# Learned estimates of DFT results for possibly hypothetical materials

With ML-r²SCAN+rVV10, we obtain for monolayer PdS2 on CuZn(110) an unrelaxed work of separation W_sep of 1.00 J/m^2. With ML-HSE06 hybrid DFT, we obtain for Er(OH)3 (space group P63/m, #176) (remark: 4f levels left out) an estimated band gap Eg of 5.42 eV. Calculations on La2YTe3 (space group P63/mmc, #194) with ML-r2SCAN meta-GGA (remark: without LO-TO splitting) yield an ω_max(Γ) of 170 1/cm. With ML-r2SCAN meta-GGA, we obtain for a single barium impurity atom in bcc Cr an impurity solution energy relative to its pure element of 6.54 eV.